# Estimates from a network trained on simulations for materials that may not exist (not first-principles results)

We ran ML-r²SCAN on a-MoKCoP (atomic ratio Mo:K:Co:P = 56:13:12:19) (remark: a learned potential made the glass; the modulus is about 15% above a fully relaxed glass's) and found that its elastic modulus is 89 GPa.

We ran ML-r2SCAN+rVV10 on non-crystalline Hf18.8Al9.4Te6.6O65.1 (remark: a learned potential made the glass) and found that its elastic modulus is 119 GPa.

When amorphous Al57B43 at 2.215 g/cm³ is calculated with ML-r2SCAN+rVV10 (remark: a learned potential made the glass), the elastic modulus is 148 GPa.

We ran ML-r2SCAN+rVV10 on non-crystalline ZrSeS (atomic ratio Zr:Se:S = 22:24:54) (remark: a learned potential made the glass) and found that its elastic modulus is 30 GPa.

We ran ML-r2SCAN+rVV10 on non-crystalline Al28.7Ta8.1O63.2 (remark: a learned potential made the glass) and found that its elastic modulus is 143 GPa.

When amorphous Sb11B89 is calculated with ML-r2SCAN+rVV10 (remark: a learned potential made the glass), the elastic modulus is 162 GPa.

We ran ML-r²SCAN on non-crystalline NiNbPN (atomic ratio Ni:Nb:P:N = 57:21:5:17) (remark: a learned potential made the glass; the modulus is about 15% above a fully relaxed glass's) and found that its elastic modulus is 144 GPa.

When non-crystalline Al18.3Bi10.3Hf9.5O61.9 is calculated with ML-r2SCAN+rVV10 (remark: a learned potential made the glass), the elastic modulus is 105 GPa.

We ran ML-r2SCAN+rVV10 on amorphous Ta80Nb12La8 oxide (remark: a learned potential made the glass) and found that its elastic modulus is 86 GPa.

When non-crystalline Sr9N (mass density 2.555 g cm⁻³) is calculated with ML-r2SCAN+rVV10 (remark: a learned potential made the glass), the elastic modulus is 31 GPa.

We ran ML-r2SCAN+rVV10 on glassy SiAlYZrON (32.3 at.% Si, 2.7 at.% Al, 1.9 at.% Y, 1.1 at.% Zr, 38.4 at.% O and 23.6 at.% N) (remark: a learned potential made the glass) and found that its elastic modulus is 135 GPa.

We ran ML-r2SCAN+rVV10 on non-crystalline Si23.5Al10.1B3.7O52.7N10 (remark: a learned potential made the glass) and found that its elastic modulus is 96 GPa.

When non-crystalline TaGeSb (atomic ratio Ta:Ge:Sb = 25:40:35) is calculated with ML-r2SCAN+rVV10 (remark: a learned potential made the glass), the elastic modulus is 69 GPa.

We ran ML-r²SCAN on a-TiP (atomic ratio Ti:P = 88:12) (remark: a learned potential made the glass; the modulus is about 15% above a fully relaxed glass's) and found that its elastic modulus is 112 GPa.

When non-crystalline MgSiH (atomic ratio Mg:Si:H = 36:48:16, mass density 1.946 g cm⁻³) is calculated with ML-r2SCAN+rVV10 (remark: a learned potential made the glass), the elastic modulus is 62 GPa.

We ran ML-r2SCAN+rVV10 on non-crystalline GePTeS (atomic ratio Ge:P:Te:S = 54:8:30:8) (remark: a learned potential made the glass) and found that its elastic modulus is 39 GPa.

When non-crystalline Ti22.4Al13.1O64.5 is calculated with ML-r2SCAN+rVV10 (remark: a learned potential made the glass), the elastic modulus is 138 GPa.

When amorphous Ir74P26 oxide is calculated with ML-r2SCAN+rVV10 (remark: a learned potential made the glass), the elastic modulus is 74 GPa.

We ran ML-r2SCAN+rVV10 on amorphous Bi49S34Se17 (remark: a learned potential made the glass) and found that its elastic modulus is 26 GPa.

We ran ML-r2SCAN+rVV10 on amorphous Ba38Ta38Nb13Y11 oxide (remark: a learned potential made the glass) and found that its elastic modulus is 59 GPa.

We ran ML-r2SCAN+rVV10 on non-crystalline Zn22.2Ti11.9Hf4.9Ga2.1O58.9 (remark: a learned potential made the glass) and found that its elastic modulus is 108 GPa.

We ran ML-r2SCAN+rVV10 on non-crystalline La31.1Nb5.3Y1.5O62.1 (remark: a learned potential made the glass) and found that its elastic modulus is 81 GPa.

We ran ML-r2SCAN+rVV10 on non-crystalline Sn17.9Zn13Ta4.5In1.9O62.8 (remark: a learned potential made the glass) and found that its elastic modulus is 115 GPa.

When amorphous B58Y25Al17 oxide is calculated with ML-r2SCAN+rVV10 (remark: a learned potential made the glass), the elastic modulus is 80 GPa.